These calculated values have been blurred a little, so none is exact.

Estimated segregation energy (from the interior of AlAs) for the AlAs/GaAs(001) heterojunction with an interfacial Te_As defect (sheet concentration of 1.56×10¹⁴ atoms/cm²) (approximate DFT-r2SCAN): about -0.1 eV.
In the approximate DFT-HSE06 description of the AlAs/GaAs(001) heterojunction with an interfacial C_As defect (sheet concentration of 1.56×10¹⁴ atoms/cm²), the segregation energy (from the interior of AlAs) is about -0.1 eV.
Entry for bismuth occupying the silicon site at the interface of GaP grown on (001)-oriented silicon (sheet concentration of 0.84×10¹⁴ atoms/cm²): approximate DFT-r2SCAN segregation energy (from the interior of Si) = about 0.03 eV.
Applied to substitutional Fe on the Al or Ga site at the Al0.5Ga0.5As/GaAs(001) heterointerface (sheet concentration of 1.56×10¹⁴ atoms/cm²), approximate DFT-r2SCAN gives the segregation energy (from the interior of Al0.5Ga0.5As) as about -0.01 eV.
For substitutional C on Ge or Si sites at the Si0.5Ge0.5/Si(111) interface (sheet concentration of 1.95×10¹⁴ atoms/cm²) (remark: the alloy is an ordered stand-in), the segregation energy (from the interior of Si) expected from approximate DFT-HSE06 is -0.12 eV.
Based on approximate DFT-HSE06, the segregation energy (from the interior of GaAs) for substitutional Sc on the Ga or In site at the In0.5Ga0.5P/GaAs(001) heterointerface (sheet concentration of 1.56×10¹⁴ atoms/cm²) is estimated at about -0.37 eV.
What does approximate DFT-r2SCAN give for the segregation energy (from the interior of Si) of indium occupying the silicon site at the interface of GaP grown on (001)-oriented silicon (sheet concentration of 0.84×10¹⁴ atoms/cm²)? about -0.90 eV.
What does approximate DFT-HSE06 give for the segregation energy (from the interior of Ge) of C_Ge or C_Si at the Ge/Si(111) interface (sheet concentration of 1.95×10¹⁴ atoms/cm²)? about -0.28 eV.
For the Ge/Si0.25Ge0.75(001) heterojunction with an interfacial Ge or Si atom replaced by Se (sheet concentration of 0.79×10¹⁴ atoms/cm²) (remark: the alloy is an ordered stand-in), the segregation energy (from the interior of Si0.25Ge0.75) expected from approximate DFT-r2SCAN is -0.09 eV.
The approximate DFT-r2SCAN result for the segregation energy (from the interior of Si0.5Ge0.5) of substitutional Pb on Ge or Si sites at the Si0.5Ge0.5/Si(110) interface (sheet concentration of 1.19×10¹⁴ atoms/cm²) (remark: the alloy is an ordered stand-in) is -0.08 eV.
The segregation energy (from the interior of Si) that approximate DFT-HSE06 assigns to interstitial O at the Si/Si0.75Ge0.25(001) interface (sheet concentration of 1.66×10¹⁴ atoms/cm²) (remark: the alloy is an ordered stand-in; a nearly equal site gives another shift) is -0.02 eV.
Turning to O as an interstitial at the interface of Si0.5Ge0.5 on Si(001) (1.69×10¹⁴ per cm²) (remark: the alloy is an ordered stand-in), the approximate DFT-r2SCAN segregation energy (from the interior of Si) amounts to about -0.1 eV.
Entry for Sn replacing Al, Ga or In at the interface of In0.5Al0.5P grown on (001) In0.5Ga0.5P (sheet concentration of 0.78×10¹⁴ atoms/cm²): approximate DFT-r2SCAN segregation energy (from the interior of In0.5Al0.5P) = -0.1 eV.
